According to ML-r2SCAN+rVV10, the K$_2$BiSbTe$_4$(10$\bar{1}$) surface [P$\bar{1}$, No. 2] has an E$_{vac}$ − E$_{VBM}$ of 4.56 eV.
At the ML-r2SCAN with HSE06's shift level, a-Ge$_{48}$Te$_{28}$Se$_{19}$Si$_5$ (remark: a learned potential made the glass; this method failed a lab check) shows a predicted optical band gap E$_g$ from the Tauc plot of 0.54 eV.
According to ML-r2SCAN+rVV10 with HSE06 band edges, rhombohedral CaGa$_2$As$_2$ (11$\bar{2}$0) on top of tetragonal CdZnTe$_2$ (100) [zincblende (110)] has a barrier height for holes going from CaGa$_2$As$_2$ to CdZnTe$_2$ of 1.46 eV.
According to ML-r²SCAN, a-Fe$_{60}$Si$_{24}$B$_{16}$ (remark: a learned potential made the glass; the modulus is about 15% above a fully relaxed glass's) has a Young's modulus of elasticity of 181 GPa.
According to ML-r2SCAN with HSE06 band edges, a Sr$_\text{Ag}$ center in LiAg$_2$VO$_4$ [P2/c, No. 13] (growth conditions most conducive to defect formation) (remark: further charges may be stable) has a midgap formation energy of 1.70 eV.
At the ML-r²SCAN level, Sc at infinite dilution in Zr [P6$_3$/mmc, No. 194] shows a solution energy E$_{sol}$ (elemental solute reference) of -0.02 eV.
At the ML-HSE level, AgZnPO4 [I-4] shows a predicted band gap E$_g$ of 3.72 eV.
According to ML-r2SCAN+U, Bi$_2$FeO$_5$ [P2$_1$, No. 4] (remark: without LO-TO splitting) has a maximum zone-center phonon frequency (no LO-TO splitting) of 624 cm^-1.
At the ML-RPBE level, the CaTa$_2$Ru$_3$(001) surface [P4/mmm, No. 123] shows a H adsorption energy (RPBE) of -0.49 eV.
At the ML-r²SCAN level, crystalline Sb3WN4 on amorphous Al2O3 (remark: a learned potential made the glass; this method failed a lab check) shows an effective work function of 4.29 eV.
According to ML-r2SCAN+rVV10, K$_2$CrS$_3$ [C2/c, No. 15] has a hole effective mass of 2.59 m0.
According to ML-HSE06 + SOC, the GaAs/Zn$_{0.75}$Hg$_{0.25}$Se heterojunction on GaAs(110) (remark: this method failed a lab check) has a barrier height for holes going from GaAs to Hg$_{0.25}$Zn$_{0.75}$Se of 0.53 eV.
According to ML-r²SCAN, NbRh$_4$ [I4/m, No. 87] has a B$_0$ of 269 GPa.
According to ML-r2SCAN+rVV10 with HSE06 band edges, CuZn(110) on Li-ended LiAlO2(101) (γ-LiAlO2 structure) has an electron barrier height of 2.87 eV.
According to ML-r²SCAN, the RhH(201) surface [Cccm, No. 66] has an electron work function of 5.14 eV.
According to ML-HSE06 + SOC, the Hg$_{0.125}$Zn$_{0.375}$Cd$_{0.5}$S$_{0.4375}$Se$_{0.5625}$/Ga$_{0.125}$In$_{0.875}$As heterojunction on AlAs$_{0.5625}$Sb$_{0.4375}$(001) (remark: this method failed a lab check) has a barrier height for holes going from Hg$_{0.125}$Zn$_{0.375}$Cd$_{0.5}$S$_{0.4375}$Se$_{0.5625}$ to In$_{0.875}$Ga$_{0.125}$As of -0.99 eV.
At the ML-r²SCAN level, amorphous Ta39La35Si26 oxide (remark: a learned potential made the glass) shows a predicted band gap including tail states of 4.07 eV.
At the ML-r2SCAN+rVV10 level, C$_{34}$H$_{32}$N$_2$S$_2$ [P$\bar{1}$, No. 2] shows an average electron effective mass of 4.7 m0.
According to ML-r2SCAN+rVV10, the Li$_4$Ti(0001) surface [R$\bar{3}$m, No. 166] has an electron work function of 3.13 eV.
According to an ML model of the study of adsorption in HSE06 (starting from r2SCAN+rVV10's structures), the C$_6$H$_9$N$_7$O$_3$(001) surface [P$\bar{1}$, No. 2] has a H adsorption energy (HSE06) of 0.46 eV.
At the ML-HSE level, LaYGa2O6 [I41/a] shows a high-frequency dielectric constant of 3.83.
According to ML-r2SCAN on a learned potential's paths, Si migration by the interstitial mechanism in Fe5Si6Ge5Mo4 [C2221] (path: the easiest) has a diffusion energy barrier of 0.70 eV.
At the ML-HSE level, the (001) surface of Sr4Gd3TaSi6O23 [P-1] (from the bulk band edges) shows an E$_{vac}$ − E$_{VBM}$ of 7.33 eV.
At the ML-r2SCAN+rVV10 level, Al$_5$Si$_9$Sb$_5$Te$_{21}$As$_{28}$ [R3, No. 146] shows a Tr(κ$_L$)/3 of the isotopically pure material at room temperature (BTE, r2SCAN functional) of 1.74 W/(m K).
According to ML-RPBE, the ordered SrTe$_{0.75}$S$_{0.25}$(114) surface [P$\bar{4}$m2, No. 115] has a C adsorption energy (RPBE) of 4.79 eV.
At the ML-r2SCAN+rVV10 level, rhombohedral MnTiO$_3$ (0001)/rhombohedral TlBiTe$_2$ (0001) (remark: this method failed a lab check) shows an ideal work of separation of 0.57 J m⁻².
According to ML-r2SCAN+rVV10, Bi$_2$SnO$_4$ [P4mm, No. 99] has a ΔH$_f$ of -1.29 eV/atom.
According to ML-HSE, CaV(AsO$_4$)$_2$ [Pm, No. 6] has a high-frequency dielectric constant of 3.39.
At the ML-r2SCAN+rVV10 level, CsCl-type SmRh (100)/cubic CsPbBr$_3$ (100) (remark: this method failed a lab check) shows an ideal work of separation of 1.57 J m⁻².
At the ML-r²SCAN level, La$_2$Ag$_4$MoSi$_3$ [P$\bar{4}$m2, No. 115] shows an ω$_p$ of 2.51 eV.
According to ML-r²SCAN, amorphous Ga88Ta12 oxide (remark: a learned potential made the glass) has a zero-frequency dielectric constant of 12.0.
At the ML-r2SCAN+rVV10 level, Cd$_5$Si$_2$Sb$_8$SeS$_{20}$ [P$\bar{1}$, No. 2] shows a predicted band gap E$_g$ of 1.88 eV.